Machine-learning estimates, not calculations

Task: estimate the ML-HSE06 result for a C_i interstitial next to a F_i interstitial in diamond (remark: shallow levels aren't counted).
Answer: transition level above valence band (-1/-2) 5.14 eV

Task: estimate the ML-HSE06 result for a nearest-neighbor pair of substitutional Cu on the Al sublattice and a C_O substitution in α-Al2O3 (remark: shallow levels aren't counted).
Answer: +1/0 thermodynamic level (from VBM) 3.3 eV

Q: What does estimated HSE06 give for a nearest-neighbor pair of silicon in place of one hafnium atom and a calcium atom occupying a hafnium site in ferroelectric orthorhombic HfO2 (remark: shallow levels aren't counted)?
A: The transition level for 0/-2 relative to the VBM is 1.56 eV.

Task: estimate the ML-HSE06 result for a S_Si substitution next to a Fe_i interstitial in Si-I (remark: shallow levels aren't counted).
Answer: ε(+2/+1) above the valence band maximum 0.32 eV

Q: What does ML-estimated HSE06 give for the S-on-O substitution as a nearest neighbour of the Zr-on-In substitution in bixbyite In2O3 [Ia-3] (remark: shallow levels aren't counted)?
A: The location of ε(+7/+5) above the valence band edge is 0.53 eV.

Q: What does ML-HSE06 give for interstitial Ni and substitutional B on the Ga site on neighbouring sites in hexagonal GaN (remark: shallow levels aren't counted)?
A: The +1/0 charge-state transition energy above the VBM is 1.93 eV.

Task: estimate the ML-estimated HSE06 result for the B_Si-Ca_Si complex in α-quartz SiO2 (remark: shallow levels aren't counted).
Answer: transition level for -1/-2 relative to the VBM 3.53 eV

Q: What does ML-estimated HSE06 give for Hf on Mo's site next to a vacancy of S in 2H-MoS2 [P63/mmc] (remark: shallow levels aren't counted)?
A: The thermodynamic charge transition level (0/-1) from the valence band is 0.11 eV.

Q: What does ML-predicted DFT-HSE06 give for Ti on C's site next to vanadium (V, which isn't a vacancy) on Si's site in 4H-SiC [P63mc] (remark: shallow levels aren't counted)?
A: The (1+/2+) CTL above the VBM is 0.47 eV.

Q: What does ML-HSE06 give for the nearest-neighbour configuration of Mn at an interstitial site and an extra F atom between lattice sites in zinc-blende GaAs [F-43m] (remark: shallow levels aren't counted)?
A: The ε(0/-1) referenced to the valence band edge is 1.23 eV.

Q: What does ML-estimated HSE06 give for a complex of the V_Zr defect and a single N atom replacing O at nearest-neighbour separation in monoclinic ZrO2 (remark: shallow levels aren't counted)?
A: The thermodynamic 0/-2 level above the valence band is 2.83 eV.

Task: estimate the estimated HSE06 result for one Cl atom in place of a host N atom as a nearest neighbour of the Lu-on-B substitution in bulk hexagonal BN (remark: shallow levels aren't counted).
Answer: transition level above valence band (-1/-2) 5.42 eV

Q: What does ML-HSE06 give for the first-neighbour pair formed by substitutional Zn on the La site and an extra Ni atom between lattice sites in hexagonal La2O3 (remark: shallow levels aren't counted)?
A: The thermodynamic +1/0 level above the valence band is 2.42 eV.

Task: estimate the surrogate HSE06 result for K on Al's site next to interstitial N in 2H-AlN (remark: shallow levels aren't counted).
Answer: +2/+1 ionization level above the VBM 0.81 eV